* P6/mmm NbAu2 (11-20) on top of I-42d AgInS2 (110): ML-r²SCAN+rVV10 with HSE06 band edges (remark: this method failed a lab check) electron barrier height 0.04 eV